Learned estimates of DFT results

Be₃Ca₃Te₂O₁₂ (Ia-3d) by ML-r²SCAN (remark: without LO-TO splitting) → highest optical phonon frequency at Γ 906 cm^-1